Properties predicted by machine learning for materials that may not exist (not calculations):

ML-r2SCAN+D3 run on amorphous Si22Sb4Se40Te34 (remark: a learned potential made the glass) finished: estimated band gap E_g excluding band-tail states = 1.5 eV